Surrogate-model predictions

a Ta2GaC(0001)/hexagonal NbN(10-10) stack was studied in ML-estimated r²SCAN+rVV10, where its work of separation equals 4.29 J/m^2.

Pm-3m ScRh3(100) on P21212 Pd7Se4(010) was studied in ML-estimated r²SCAN+rVV10, where its work of separation equals 3.03 J/m^2.

a HfIr3(110)/Pd2B(010) stack was studied in ML-estimated r²SCAN+rVV10, where its work of separation equals 3.91 J/m^2.

a cubic CdSe(110)/CuAlS2(110) stack was studied in ML-estimated r²SCAN+rVV10, where its work of separation equals 0.53 J/m^2.

Within ML-estimated r²SCAN+rVV10, a ScPdSb(110)/cubic ZnS(110) stack is found to have a work of separation of 0.94 J/m^2.

the interface between Al3Sc(111) and PbWO4(101) (scheelite structure) was studied in ML-estimated r²SCAN+rVV10 (remark: this method failed a lab check: a work of adhesion's change between two substrates), where its work of separation equals 0.74 J/m^2.

a PtF4(010)/CaTe(100) stack was studied in ML-estimated r²SCAN+rVV10, where its work of separation equals 2.28 J/m^2.

Within ML-estimated r²SCAN+rVV10, a ScB2(11-20)/LaRu2(100) stack is found to have a work of separation of 4.22 J/m^2.

Im-3m Li(111) on Pm-3m FeNi3(100) was studied in ML-estimated r²SCAN+rVV10, where its work of separation equals 2.65 J/m^2.

a Ta2Ni(110)/TaO2(100) stack was studied in ML-estimated r²SCAN+rVV10, where its work of separation equals 3.58 J/m^2.

Pm-3m HfIr3(111) on P4/mmm MnAl(001) was studied in ML-estimated r²SCAN+rVV10, where its work of separation equals 4.65 J/m^2.

the interface between Ti(0001) and BaWO4(001) (scheelite structure) was studied in ML-estimated r²SCAN+rVV10 (remark: this method failed a lab check: a work of adhesion's change between two substrates), where its work of separation equals 2.08 J/m^2.

P-421c Pd4S(001) on I4/mcm Ni2B(110) was studied in ML-estimated r²SCAN+rVV10, where its work of separation equals 4.27 J/m^2.

Within ML-estimated r²SCAN+rVV10, a TaN(10-11) (P-62m)/CuAl2(101) stack is found to have a work of separation of 2.54 J/m^2.

a SrRuO3(010)/ZnSb(100) stack was studied in ML-estimated r²SCAN+rVV10 (remark: this method failed a lab check: work of separation), where its work of separation equals 1.35 J/m^2.

Within ML-estimated r²SCAN+rVV10, Pm-3m SrMg(111) on P-3m1 Nd2O3(0001) (remark: this method failed a lab check: work of separation) is found to have a work of separation of 1.05 J/m^2.

a Sn(110)/Li3Sb(111) stack was studied in ML-estimated r²SCAN+rVV10 (remark: this method failed a lab check: work of separation), where its work of separation equals 0.69 J/m^2.

a Ta2GaC(0001)/HoTl(110) stack was studied in ML-estimated r²SCAN+rVV10, where its work of separation equals 3.25 J/m^2.

a WTe2(001)/BaMg2Bi2(10-11) stack was studied in ML-estimated r²SCAN+rVV10 (remark: this method failed a lab check: work of separation), where its work of separation equals 0.39 J/m^2.

Within ML-estimated r²SCAN+rVV10, the interface between Ce(001) and V-terminated SrVO3(001) (cubic perovskite structure) (remark: this method has passed no lab check, and failed one on pairs that react) is found to have a work of separation of 3.12 J/m^2.

Within ML-estimated r²SCAN+rVV10, the interface between Cu(111) and ThO2(111) (fluorite structure) (remark: this method failed a lab check: a work of adhesion's change between two substrates) is found to have a work of separation of 1.01 J/m^2.

a ZrGe2(010)/Sn(100) stack was studied in ML-estimated r²SCAN+rVV10, where its work of separation equals 1.77 J/m^2.

the interface between W(110) and TiAl-terminated Ti3AlN(001) (antiperovskite structure) was studied in ML-estimated r²SCAN+rVV10 (remark: this method has passed no lab check, and failed one on pairs that react), where its work of separation equals 4.19 J/m^2.

Within ML-estimated r²SCAN+rVV10, a BaMoO4(101)/SrZnO2(001) stack is found to have a work of separation of 0.84 J/m^2.